Estimated by a model fitted to DFT

{"compound": "Fd-3m LaPt2(111) on Fm-3m SrCl2(111)", "method": "surrogate r²SCAN+rVV10", "remark": "this method failed a lab check: work of separation", "work of separation [J/m²]": 0.3}
{"compound": "tetragonal Pt2Si(101)/tetragonal SrO2(001) junction", "method": "surrogate r²SCAN+rVV10", "remark": "this method failed a lab check: work of separation", "work of separation [J/m²]": 0.7}